Surrogate-model predictions for possibly hypothetical materials (not calculations):

We ran ML-HSE06 with spin–orbit coupling on the Ge/AlGaAs (Al fraction 0.8125) interface grown on Si<sub>0.5</sub>Ge<sub>0.5</sub>(001) (remark: this method failed a lab check) and found that its valence band lineup (first layer measured from the second layer) is 1.11 eV.
When the In<sub>0.4375</sub>Al<sub>0.4375</sub>Ga<sub>0.125</sub>As<sub>0.25</sub>P<sub>0.75</sub>/InAlAs (In fraction 0.375) interface grown on Si<sub>0.5</sub>Ge<sub>0.5</sub>(001) is calculated with ML-HSE06 with spin–orbit coupling (remark: this method failed a lab check), the valence band lineup (first layer measured from the second layer) is -0.35 eV.
When the InAlAs (In fraction 0.9375)/InGaP (In fraction 0.6875) interface grown on GaAs<sub>0.0625</sub>Sb<sub>0.9375</sub>(001) is calculated with ML-HSE06 with spin–orbit coupling (remark: this method failed a lab check), the valence band lineup (first layer measured from the second layer) is 0.09 eV.
We ran ML-HSE06 with spin–orbit coupling on the AlGaN (Al fraction 0.75)/InAlN (In fraction 0.125) interface grown on GaN(0001) (remark: this method failed a lab check) and found that its valence band lineup (first layer measured from the second layer) is 0.01 eV.
We ran ML-HSE06 with spin–orbit coupling on the Si/GaAs interface grown on Ge(110) (remark: this method failed a lab check) and found that its valence band lineup (first layer measured from the second layer) is -0.06 eV.
We ran ML-HSE06 with spin–orbit coupling on Al0.75Ga0.25As/In0.75Al0.25P on In0.25Al0.75P(001) (remark: this method failed a lab check) and found that its valence band lineup (first layer measured from the second layer) is 0.12 eV.
We ran ML-HSE06 with spin–orbit coupling on the GaAsP (P fraction 0.4375)/InP interface grown on AlAs<sub>0.9375</sub>Sb<sub>0.0625</sub>(001) (remark: this method failed a lab check) and found that its valence band lineup (first layer measured from the second layer) is 0.24 eV.
When the SiGe (Ge fraction 0.1875)/SiGe (Ge fraction 0.125) interface grown on InAs(001) is calculated with ML-HSE06 with spin–orbit coupling (remark: this method failed a lab check), the valence band lineup (first layer measured from the second layer) is 0.03 eV.
When the GaAsSb (Sb fraction 0.9375)/InP interface grown on GaAs(001) is calculated with ML-HSE06 with spin–orbit coupling (remark: this method failed a lab check), the valence band lineup (first layer measured from the second layer) is 1.35 eV.
We ran ML-HSE06 with spin–orbit coupling on the GaAsSb (Sb fraction 0.5)/Ge interface grown on GaAs(001) (remark: this method failed a lab check) and found that its valence band lineup (first layer measured from the second layer) is 0.03 eV.
When the AlAsP (P fraction 0.625)/Zn<sub>0.75</sub>Cd<sub>0.25</sub>S<sub>0.625</sub>Se<sub>0.375</sub> interface grown on Al<sub>0.5</sub>Ga<sub>0.5</sub>As(001) is calculated with ML-HSE06 with spin–orbit coupling (remark: this method failed a lab check), the valence band lineup (first layer measured from the second layer) is 0.55 eV.
We ran ML-HSE06 with spin–orbit coupling on the In<sub>0.8125</sub>Ga<sub>0.1875</sub>As<sub>0.6875</sub>P<sub>0.3125</sub>/Zn<sub>0.8125</sub>Cd<sub>0.1875</sub>S<sub>0.4375</sub>Te<sub>0.5625</sub> interface grown on GaAs(001) (remark: this method failed a lab check) and found that its valence band lineup (first layer measured from the second layer) is 0.29 eV.
We ran ML-HSE06 with spin–orbit coupling on the InAs/InGaP (In fraction 0.375) interface grown on InP(110) (remark: this method failed a lab check) and found that its valence band lineup (first layer measured from the second layer) is 0.43 eV.
We ran ML-HSE06 with spin–orbit coupling on the GaAs/ZnSeTe (Te fraction 0.25) interface grown on In<sub>0.625</sub>Al<sub>0.375</sub>As(001) (remark: this method failed a lab check) and found that its valence band lineup (first layer measured from the second layer) is 0.62 eV.
We ran ML-HSE06 with spin–orbit coupling on the AlGaSb (Al fraction 0.3125)/AlGaSb (Al fraction 0.6875) interface grown on In<sub>0.375</sub>Al<sub>0.625</sub>Sb(001) (remark: this method failed a lab check) and found that its valence band lineup (first layer measured from the second layer) is 0.19 eV.
When the AlAs/MgSSe (Se fraction 0.3125) interface grown on Cd<sub>0.625</sub>Mg<sub>0.375</sub>S(001) is calculated with ML-HSE06 with spin–orbit coupling (remark: this method failed a lab check), the valence band lineup (first layer measured from the second layer) is 1.85 eV.
We ran ML-HSE06 with spin–orbit coupling on MgS0.9375Te0.0625/Si0.21875Ge0.78125 on GaAs(001) (remark: this method failed a lab check) and found that its valence band lineup (first layer measured from the second layer) is -2.14 eV.
We ran ML-HSE06 with spin–orbit coupling on InAs/In0.8125Al0.0625Ga0.125As0.5P0.5 on In0.75Al0.25As(001) (remark: this method failed a lab check) and found that its valence band lineup (first layer measured from the second layer) is 0.25 eV.
When GaSb/In0.6875Al0.3125As0.75Sb0.25 on Al0.3125Ga0.6875Sb(001) is calculated with ML-HSE06 with spin–orbit coupling (remark: this method failed a lab check), the valence band lineup (first layer measured from the second layer) is 0.47 eV.
When the GeSn (Sn fraction 0.03125)/SiGe (Ge fraction 0.71875) interface grown on Ge(001) is calculated with ML-HSE06 with spin–orbit coupling (remark: this method failed a lab check), the valence band lineup (first layer measured from the second layer) is 0.24 eV.
When the In<sub>0.5625</sub>Al<sub>0.1875</sub>Ga<sub>0.25</sub>As<sub>0.9375</sub>P<sub>0.0625</sub>/In<sub>0.125</sub>Ga<sub>0.875</sub>As<sub>0.125</sub>Sb<sub>0.875</sub> interface grown on In<sub>0.375</sub>Al<sub>0.625</sub>As(001) is calculated with ML-HSE06 with spin–orbit coupling (remark: this method failed a lab check), the valence band lineup (first layer measured from the second layer) is -0.97 eV.
We ran ML-HSE06 with spin–orbit coupling on the Si/InAlAs (In fraction 0.1875) interface grown on Si<sub>0.75</sub>Ge<sub>0.25</sub>(001) (remark: this method failed a lab check) and found that its valence band lineup (first layer measured from the second layer) is -0.05 eV.
We ran ML-HSE06 with spin–orbit coupling on CdS0.3125Se0.6875/Cd0.625Mg0.375Se on ZnTe(001) (remark: this method failed a lab check) and found that its valence band lineup (first layer measured from the second layer) is 0.15 eV.
We ran ML-HSE06 with spin–orbit coupling on the SiGe (Ge fraction 0.71875)/Ge interface grown on Si<sub>0.5</sub>Ge<sub>0.5</sub>(110) (remark: this method failed a lab check) and found that its valence band lineup (first layer measured from the second layer) is -0.31 eV.